Machine-learning estimates, not calculations

crystal, functional, remark, work of separation W_sep [J/m2]
LuMg (110)/MnTe (10-12) interface, ML-predicted r²SCAN+rVV10, this method failed a lab check: work of separation, 1.6
Nb-ended 211 MAX-type Nb2AlC (0001) with a CuZn (110) overlayer, ML-predicted r²SCAN+rVV10, "this method has passed no lab check, and failed one on pairs that react", 4
Ca (110)/ThNi2 (10-10) interface, ML-predicted r²SCAN+rVV10, -, 2.89
ZnSe (110)/LaInO3 (110) interface, ML-predicted r²SCAN+rVV10, -, 0.71
P6/mmm ScB2(11-20) on R3m KBrO3(11-20), ML-predicted r²SCAN+rVV10, this method failed a lab check: work of separation, 3.7
YGe3 (010)/KNdS2 (10-14) interface, ML-predicted r²SCAN+rVV10, this method failed a lab check: work of separation, 1.01
AlSb (100)/ZnGa2O4 (100) interface, ML-predicted r²SCAN+rVV10, -, 2.45
P6/mmm HfB2(10-11) on P63/mmc Ru(10-10), ML-predicted r²SCAN+rVV10, -, 4.69
CoSi2 (111)/HfRu (110) interface, ML-predicted r²SCAN+rVV10, -, 4.08
P42/mnm MgF2(110) on Fm-3m KBr(110), ML-predicted r²SCAN+rVV10, -, 0.65
NbB2 (11-20)/monoclinic MoO2 (010) interface, ML-predicted r²SCAN+rVV10, -, 2.32
Cu6Sn5 (100)/Cu (110) interface, ML-predicted r²SCAN+rVV10, -, 2.59
orthorhombic perovskite-type LaScO3 (010) with a Rh (001) overlayer, ML-predicted r²SCAN+rVV10, this method failed a lab check: a work of adhesion's change between two substrates, 1.69
calcium hexaboride-type LaB6 (111) with a Sc (0001) overlayer, ML-predicted r²SCAN+rVV10, "this method has passed no lab check, and failed one on pairs that react", 2.81
I4/mcm CoSn2(100) on Pm-3m PrHg(111), ML-predicted r²SCAN+rVV10, -, 2.25
Mg (10-10)/Tm (10-11) interface, ML-predicted r²SCAN+rVV10, -, 1.86
Fm-3m Rb2S(110) on Cmc21 Bi2SiO5(100), ML-predicted r²SCAN+rVV10, -, 0.85
Ir3Si (001)/LiPb (11-20) interface, ML-predicted r²SCAN+rVV10, -, 2.82
FeRh (110)/ThSe2 (001) interface, ML-predicted r²SCAN+rVV10, this method failed a lab check: work of separation, 1.72
P63/mmc Ti2AlC(0001) on P-6m2 LiPd(0001), ML-predicted r²SCAN+rVV10, -, 4.49
ferroelectric orthorhombic HfO2 (210)/CdP2 (100) interface, ML-predicted r²SCAN+rVV10, -, 1.18
Fd-3m LaRh2(111) on P4/mcc NbTe4(111), ML-predicted r²SCAN+rVV10, -, 2.3
FePd (101)/V3S (110) interface, ML-predicted r²SCAN+rVV10, -, 3.17
Fm-3m Cu(110) on R-3 CaPtF6(01-12), ML-predicted r²SCAN+rVV10, this method failed a lab check: work of separation, 1.08